Estimates, from a fitted model

For each compound: ML-estimated enthalpy of formation [eV atom⁻¹]; ML-estimated thermal conductivity [W/(cm K)]; ML-estimated volume per atom [Å³/atom]; ML-estimated Debye temperature Θ_D [kelvin]
Nd₃ZrTa₃O₁₄: -3.54 0.016 13.09 420
ErBrO (R-3m): -3.29 0.042 20.2 230
Sc₂Sb₂Se₃S₃: -1.13 0.014 24.1 230
Mg₂.₃₉Ga₀.₆₁O₄: -2.74 0.08 10.32 650
NaGeAlH₂O₅: -2.14 0.030 11.12 480
Fe(PSe₂)₂: -0.23 0.040 22.4 200
Ba3N2 (Ia-3): -0.66 0.011 27.7 170
CoSe₂Rh: -0.35 0.10 16.14 270
Ti₂Au: -0.32 0.29 16.84 310
Li9PO3: -1.63 0.044 10.14 750
Mg₂F: -1.70 0.49 15.33 490
Sr₂₈Mg₁₁ (No. 44): -0.03 0.20 45.6 170
PBr4 (C2/m): -0.45 0.011 33.3 110
Fe₃O₈: -1.01 0.061 11.56 440
AuSi: -0.05 0.34 17.62 230
LiRbSe (C2/m): -1.38 0.015 26.7 220